Machine-learning estimates, not calculations

{"compound": "monoclinic HfO2", "system": "complex formed by substitutional La on the Hf site and substitutional Br on the O site", "method": "ML-predicted hybrid DFT (HSE06)", "association energy (Br_O′ + La_Hf′ -> (Br_O-La_Hf)′′, energy cost of separating the pair) [eV]": 0.45}
{"compound": "wurtzite GaN", "system": "complex formed by substitutional Si on the N site and substitutional C on the N site", "method": "ML-estimated hybrid DFT (HSE06)", "association energy (neutral pair from neutral constituents, energy cost of separating the pair) [eV]": 1.65}
{"compound": "diamond cubic Si", "space_group": "Fd-3m", "system": "complex formed by a substitutional Pd atom and a substitutional Ge atom", "method": "surrogate hybrid DFT (HSE06)", "association energy (Ge_Si^× + Pd_Si′ -> (Ge_Si-Pd_Si)′, energy cost of separating the pair) [eV]": 0.01}
{"compound": "4H-SiC", "system": "complex formed by an O interstitial and a K interstitial", "method": "ML-predicted hybrid DFT (HSE06)", "association energy (neutral pair from neutral constituents, energy cost of separating the pair) [eV]": 0.73}
{"compound": "corundum (Al2O3)", "system": "complex formed by substitutional S on the O site and substitutional Cl on the O site", "method": "ML-predicted hybrid DFT (HSE06)", "association energy (Cl_O^• + S_O^•• -> (Cl_O-S_O)^•••, energy cost of separating the pair) [eV]": -0.04}
{"compound": "m-ZrO2", "system": "complex formed by a Li interstitial and substitutional La on the Zr site", "method": "ML-estimated hybrid DFT (HSE06)", "association energy (La_Zr^• + Li_i^• -> (La_Zr-Li_i)^••, energy cost of separating the pair) [eV]": 0.12}
{"compound": "β-Si3N4", "system": "complex formed by an O interstitial and substitutional As on the Si site", "method": "ML-estimated hybrid DFT (HSE06)", "association energy (As_Si^• + O_i′′ -> (As_Si-O_i)′, energy cost of separating the pair) [eV]": 1.83}
{"compound": "cubic diamond (C)", "system": "complex formed by a substitutional Ru atom and a substitutional O atom", "method": "ML-predicted hybrid DFT (HSE06)", "association energy (Fermi energy at the conduction band edge, energy cost of separating the pair) [eV]": 4.79}
{"compound": "HfZrO4", "space_group": "Pc", "system": "complex formed by a native Hf interstitial and an O vacancy, modeled as an ordered alloy", "method": "ML-hybrid DFT (HSE06)", "association energy (V_O^• + Hf_i^••• -> (V_O-Hf_i)^••••, energy cost of separating the pair) [eV]": 0.8}
{"compound": "hexagonal La2O3", "space_group": "P-3m1", "system": "Re on La's site next to interstitial Cr", "method": "ML-estimated hybrid DFT (HSE06)", "association energy (neutral pair from neutral constituents, energy cost of separating the pair) [eV]": 1.55}
{"compound": "MgO", "space_group": "Fm-3m", "system": "Ag on Mg's site next to P on O's site", "method": "surrogate hybrid DFT (HSE06)", "association energy (Fermi energy at mid-gap, energy cost of separating the pair) [eV]": 0.34}
{"compound": "alpha-quartz SiO2", "system": "complex formed by substitutional Cd on the Si site and substitutional Br on the O site", "method": "ML-predicted hybrid DFT (HSE06)", "association energy (neutral pair from neutral constituents, energy cost of separating the pair) [eV]": 6.7}
{"compound": "InGaZnO4", "space_group": "P2/m", "system": "complex formed by an In vacancy and substitutional Ag on the In site, modeled as an ordered alloy", "method": "ML-hybrid DFT (HSE06)", "association energy (Ag_In^• + V_In^× -> (Ag_In-V_In)^•, energy cost of separating the pair) [eV]": 1.15}
{"compound": "wurtzite AlN", "system": "complex formed by a C interstitial and substitutional Ge on the Al site", "method": "ML-predicted hybrid DFT (HSE06)", "association energy (Ge_Al′ + C_i′′ -> (Ge_Al-C_i)′′′, energy cost of separating the pair) [eV]": 0.55}
{"compound": "rutile TiO2", "system": "complex formed by a F interstitial and substitutional Ta on the Ti site", "method": "ML-predicted hybrid DFT (HSE06)", "association energy (Ta_Ti^• + F_i^• -> (Ta_Ti-F_i)^••, energy cost of separating the pair) [eV]": -0.08}
{"compound": "ceria (CeO2)", "space_group": "Fm-3m", "system": "P on Ce's site next to Sc on Ce's site", "method": "ML-estimated hybrid DFT (HSE06)", "association energy (P_Ce^• + Sc_Ce′ -> (P_Ce-Sc_Ce)^×, energy cost of separating the pair) [eV]": 0.57}
{"compound": "antiferrodistortive SrTiO3", "system": "complex formed by substitutional Se on the O site and substitutional Hf on the Sr site", "method": "surrogate hybrid DFT (HSE06)", "association energy (neutral pair from neutral constituents, energy cost of separating the pair) [eV]": 0.32}
{"compound": "ZnTe", "space_group": "F-43m", "system": "vacancy of Te next to interstitial Cu", "method": "surrogate hybrid DFT (HSE06)", "association energy (neutral pair from neutral constituents, energy cost of separating the pair) [eV]": 1.01}
{"compound": "zinc-blende ZnS", "space_group": "F-43m", "system": "Ge on Zn's site next to interstitial K", "method": "ML-predicted hybrid DFT (HSE06)", "association energy (Fermi energy at the conduction band edge, energy cost of separating the pair) [eV]": 0.05}
{"compound": "cubic InP", "space_group": "F-43m", "system": "complex formed by substitutional Nb on the In site and substitutional Ge on the In site", "method": "estimated hybrid DFT (HSE06)", "association energy (Ge_In^• + Nb_In^•• -> (Ge_In-Nb_In)^•••, energy cost of separating the pair) [eV]": -0.55}
{"compound": "zinc-blende GaP", "space_group": "F-43m", "system": "complex formed by substitutional W on the Ga site and substitutional Se on the P site", "method": "surrogate hybrid DFT (HSE06)", "association energy (Fermi energy at the conduction band edge, energy cost of separating the pair) [eV]": 0.84}
{"compound": "ZrSiO4", "space_group": "I4_1/amd", "system": "complex formed by a H interstitial and substitutional Sc on the Zr site", "method": "ML-hybrid DFT (HSE06)", "association energy (Fermi energy at the valence band edge, energy cost of separating the pair) [eV]": 0.12}
{"compound": "bixbyite In2O3", "space_group": "Ia-3", "system": "complex formed by a F interstitial and substitutional Lu on the In site", "method": "ML-hybrid DFT (HSE06)", "association energy (neutral pair from neutral constituents, energy cost of separating the pair) [eV]": 0.45}
{"compound": "rutile GeO2", "space_group": "P42/mnm", "system": "B on Ge's site next to Cd on Ge's site", "method": "surrogate hybrid DFT (HSE06)", "association energy (B_Ge^× + Cd_Ge^× -> (B_Ge-Cd_Ge)^×, energy cost of separating the pair) [eV]": 1.14}